1. Ga2MgTe4 [Pc]: ML-HSE estimated VBM–CBM gap 1.90 eV
2. Cd2Cr2KNa3O10 [P-3m1]: ML-r²SCAN estimated VBM–CBM gap 2.22 eV
3. Br2CdH2Se [P1]: ML-r²SCAN+rVV10 electron band mass 0.39 mₑ
4. GaAs (111)B covered by BaTe2 (112): ML-r²SCAN+rVV10 with HSE06 band edges band offset VBM(film) − VBM(substrate) -0.08 eV
5. ordered Mg0.25Zn0.75S [I-42m]: ML-HSE electronic part of the relative permittivity (ε_el) 4.78
6. MgS8Sn7 (10-11) surface [R3]: ML-r²SCAN+rVV10 γ_surf 0.39 J/m2
7. amorphous As19Sb17Ge10Te38Se16: ML-r²SCAN+D3 (remark: a learned potential made the glass) estimated E_g (without band tails) 1.15 eV
8. 1L WSi2N4/Mo (111) interface: ML-r²SCAN+rVV10 with HSE06 band edges (remark: this method failed a lab check) n-type Schottky barrier height 0.26 eV
9. melt-quenched amorphous TiSnOx (Ti:Sn = 50:50): ML-r²SCAN (remark: a learned potential made the glass) DC dielectric constant 19.9
10. 1L WSe2/NbSe2 interface: ML-r²SCAN+rVV10 unrelaxed work of adhesion 0.32 J/m2
11. P63/mmc Hf(0001) on I-42d CdSnAs2(110): ML-r²SCAN+rVV10 with HSE06 band edges (remark: this method failed a lab check) n-type Schottky barrier height -0.40 eV
12. ZrW2 (100)/ScAl3N4 (010) [wurtzite (11-20)] interface: ML-r²SCAN+rVV10 (remark: this method failed a lab check) W_sep 3.06 J/m2